Machine-learning estimates, not calculations

| compound | symmetry | case | method | remark | result |
|---|---|---|---|---|---|
| 2H-molybdenum disulfide | P63/mmc | Ca–Sc defect pair (Ca_Mo–Sc_Mo) | ML-HSE | - | E_b (energy cost of separating the pair) for Ca_Mo⁰ + Sc_Mo⁻¹ ⇌ (Ca_Mo–Sc_Mo)⁻¹ 0.79 eV |
| 2H-tungsten disulfide | P63/mmc | P–P defect pair (P_W–P_W) | estimated HSE | shallow levels aren't counted | ε(0/-1) − E_v 0.39 eV |
| beta-gallium oxide | - | Be–Na defect pair (Be_Ga–Na_Ga) | estimated HSE | shallow levels aren't counted | ε(-2/-3) − E_v 2.32 eV |
| HZO | Pc | Be–Cu defect pair (Be_Hf–Cu_i), ordered mixed crystal | ML-HSE | - | E_b (energy cost of separating the pair) for Be_Hf⁰ + Cu_i⁺² ⇌ (Be_Hf–Cu_i)⁺² 1.6 eV |
| Cu2O | Pn-3m | Br migration by the interstitial mechanism, cuprite, charge +1 | ML-estimated r²SCAN | - | migration barrier 0.41 eV |
| silicon | - | Co–Na defect pair (Co_i–Na_i) | ML-HSE | - | E_b (energy cost of separating the pair) for neutral defects 0.23 eV |
| monoclinic HfO2 | P21/c | Sn on Hf's site next to interstitial H | ML-estimated HSE | - | E_b (energy cost of separating the pair) for Fermi energy at the conduction band edge -0.14 eV |
| magnesium oxide | - | B–F defect pair (B_Mg–F_i) | ML-HSE | shallow levels aren't counted | ε(+1/0) − E_v 0.72 eV |
| h-boron nitride | P63/mmc | S–Ta defect pair (S_N–Ta_B) | ML-HSE | - | E_b (energy cost of separating the pair) for neutral defects 2.17 eV |
| Si2N2O | Cmc21 | Ga migration by the interstitial mechanism, orthorhombic, charge +3 | ML-estimated HSE | - | migration barrier 0.8 eV |
| tetragonal zirconia | - | interstitial W diffusion, q = +6 | surrogate r²SCAN | - | migration barrier 3.07 eV |
| bromellite (beryllium oxide) | - | La–Ta defect pair (La_Be–Ta_Be) | surrogate HSE | - | E_b (energy cost of separating the pair) for La_Be⁺¹ + Ta_Be⁺³ ⇌ (La_Be–Ta_Be)⁺⁴ -1.61 eV |